Approximate values from a learned model (not simulated directly):

Task: estimate the ML-r2SCAN result for MgCuGe2W3 in P4/mbm.
Answer: average linear thermal expansion coefficient at 300 K 9.1 ppm/K

Q: What does ML-r2SCAN+rVV10 give for LuYS3 in Cmcm?
A: The average linear thermal expansion coefficient at 300 K is 9.7 ppm/K.

Task: estimate the ML-r2SCAN result for BBi in P21/m.
Answer: average linear thermal expansion coefficient at 300 K 11.8 ppm/K

Task: estimate the ML-r2SCAN, quasi-harmonic to first order result for SnTi2 in Fd-3m.
Answer: r²SCAN orientation-averaged coefficient of linear thermal expansion at 300 K 9.1 ppm/K

Q: What does ML-r2SCAN, quasi-harmonic to first order give for Mg3P4Pd in R3m?
A: The r²SCAN orientation-averaged coefficient of linear thermal expansion at 300 K is 11.0 ppm/K.

Task: estimate the ML-r2SCAN+rVV10, quasi-harmonic to first order result for CaSc2Te in P63/mmc.
Answer: r²SCAN orientation-averaged coefficient of linear thermal expansion at 300 K 13.6 ppm/K

Q: What does ML-r2SCAN, quasi-harmonic to first order give for ScHfNi2 in Fm-3m?
A: The r²SCAN orientation-averaged coefficient of linear thermal expansion at 300 K is 10.8 ppm/K.

Q: What does ML-r2SCAN, quasi-harmonic to first order give for Ga2Pd6P in Fm-3m?
A: The r²SCAN orientation-averaged coefficient of linear thermal expansion at 300 K is 15.7 ppm/K.

Q: What does ML-r2SCAN, quasi-harmonic to first order give for MnGeBMo2 in Ima2?
A: The r²SCAN orientation-averaged coefficient of linear thermal expansion at 300 K is 8.3 ppm/K.

Task: estimate the ML-r2SCAN, quasi-harmonic to first order result for FeTaGe in Pnma.
Answer: r²SCAN orientation-averaged coefficient of linear thermal expansion at 300 K 8.1 ppm/K

Q: What does ML-r2SCAN give for Sn3PtO8 in Immm?
A: The average linear thermal expansion coefficient at 300 K is 3.5 ppm/K.

Q: What does ML-r2SCAN give for Mo2HgCaO8 in P21/c?
A: The average linear thermal expansion coefficient at 300 K is 11.4 ppm/K.